Surrogate-model predictions

Calculations on Sc on Hf's site next to interstitial vanadium (V, which isn't a vacancy) in HfO2 (space group Pca21) with estimated HSE06 (remark: shallow levels aren't counted) yield a (-2/-3) level relative to the valence band maximum of 5.6 eV.

With ML-estimated HSE06, we obtain for Ca on Al's site next to interstitial Cr in alpha-Al2O3 (space group R-3c) a pairing energy (p-type limit, E_F = E_v, positive if bound) of 0.05 eV.

With estimated HSE06, we obtain for an interstitial Na atom next to a native O interstitial (Naᵢ–Oᵢ) in quartz (silica) (space group P3₂21, trigonal) a pairing energy (neutral pair from neutral constituents, positive if bound) of 4.86 eV.

With surrogate r2SCAN, we obtain for diffusion of interstitial Pt in diamond-cubic silicon (charge state +2) a migration barrier of 0.78 eV.

With surrogate HSE06, we obtain for vanadium migration by the interstitial mechanism in YOF (space group R-3m) (rhombohedral, charge +5) a migration barrier of 2.21 eV.

Calculations on Ta incorporated on the Al sublattice next to Y incorporated on the Al sublattice (Ta_Al–Y_Al) in wurtzite aluminum nitride (space group P6₃mc, hexagonal) with surrogate HSE06 yield a pairing energy (neutral pair from neutral constituents, positive if bound) of 0.39 eV.

With ML-predicted HSE06, we obtain for Ga on Hf's site next to N on O's site in HfSiO4 (space group I41/amd) (remark: shallow levels aren't counted) a (-1/-2) level relative to the valence band maximum of 3.22 eV.

With estimated HSE06, we obtain for diffusion of interstitial Ta in hexagonal lanthanum oxide (charge state +1) a migration barrier of 1.43 eV.

With ML-estimated HSE06, we obtain for Na incorporated on the Si sublattice next to an interstitial Be atom (Na_Si–Beᵢ) in beta-silicon nitride (space group P6₃/m, hexagonal) a pairing energy (E_F = E_v + E_g/2, positive if bound) of 4.42 eV.

Calculations on diffusion of interstitial W in ordered crystalline IGZO (charge state +2) with surrogate r2SCAN yield a migration barrier of 1.18 eV.

With ML-HSE06, we obtain for Ni on In's site next to S on As's site in CuAu-I ordered InGaAs2 (space group P-4m2) (an ordered alloy) a pairing energy (neutral pair from neutral constituents, positive if bound) of 0.94 eV.

With ML-predicted HSE06, we obtain for P incorporated on the O sublattice next to an interstitial F atom (P_O–Fᵢ) in MgO (magnesium oxide) (space group Fm3̄m, cubic) (remark: shallow levels aren't counted) a (+1/0) level relative to the valence band maximum of 2.09 eV.

With ML-HSE06, we obtain for Cl incorporated on the Si sublattice next to Mg incorporated on the Si sublattice (Cl_Si–Mg_Si) in 4H-silicon carbide (space group P6₃mc, hexagonal) (remark: shallow levels aren't counted) a (+1/0) level relative to the valence band maximum of 1.47 eV.

Calculations on I migration by the interstitial mechanism in Si2N2O (space group Cmc21) (orthorhombic, charge +1) with ML-estimated r2SCAN yield a migration barrier of 0.71 eV.

Calculations on Al incorporated on the In sublattice next to an interstitial Ni atom (Al_In–Niᵢ) in bixbyite indium oxide with estimated HSE06 yield a pairing energy ((Al_In-Niᵢ) (q = 0) from Al_In (q = 0) + Niᵢ (q = 0), positive if bound) of 0.35 eV.

Calculations on an interstitial Na atom next to a native O interstitial (Naᵢ–Oᵢ) in β-gallium oxide (space group C2/m, monoclinic) with estimated HSE06 (remark: shallow levels aren't counted) yield a (+1/-1) level relative to the valence band maximum of 2.66 eV.

Calculations on Si on Sc's site next to interstitial vanadium (V, which isn't a vacancy) in cubic Sc2O3 (space group Ia-3) with ML-predicted HSE06 yield a pairing energy ((Si_Sc-vanadiumᵢ) (q = 0) from Si_Sc (q = 0) + vanadiumᵢ (q = 0), positive if bound) of 1.83 eV.

With estimated HSE06, we obtain for an interstitial Na atom next to a native Zr interstitial (Naᵢ–Zrᵢ) in HfZrO₄ (HZO) (space group Pc, monoclinic) (an ordered alloy) a pairing energy ((Naᵢ-Zrᵢ) (q = -3) from Naᵢ (q = -1) + Zrᵢ (q = -2), positive if bound) of 0.51 eV.

Calculations on Cl incorporated on the S sublattice next to La incorporated on the Mo sublattice (Cl_S–La_Mo) in 2H-molybdenum disulfide (space group P6₃/mmc, hexagonal) with surrogate HSE06 yield a pairing energy (n-type limit, E_F = E_c, positive if bound) of 0.44 eV.

With surrogate HSE06, we obtain for N incorporated on the O sublattice next to an interstitial F atom (N_O–Fᵢ) in wurtzite zinc oxide (space group P6₃mc, hexagonal) a pairing energy ((N_O-Fᵢ) (q = -2) from N_O (q = -1) + Fᵢ (q = -1), positive if bound) of -0.55 eV.

With ML-estimated r2SCAN, we obtain for diffusion of interstitial Br in wurtzite gallium nitride (charge state +3) a migration barrier of 1.37 eV.

Calculations on substitutional Si next to substitutional Ti (Si_Ge–Ti_Ge) in α-germanium with surrogate HSE06 yield a pairing energy (p-type limit, E_F = E_v, positive if bound) of -0.01 eV.

With estimated r2SCAN, we obtain for diffusion of interstitial Si in monoclinic zirconia (charge state -2) a migration barrier of 1.96 eV.

With ML-estimated r2SCAN, we obtain for diffusion of interstitial N in orthorhombic yttrium fluoride (charge state -1) a migration barrier of 0.85 eV.

Calculations on Fe on Sn's site next to Mo on Sn's site in rutile SnO2 (space group P42/mnm) with surrogate HSE06 (remark: shallow levels aren't counted) yield a (+1/0) level's depth below the conduction band minimum of 0.07 eV.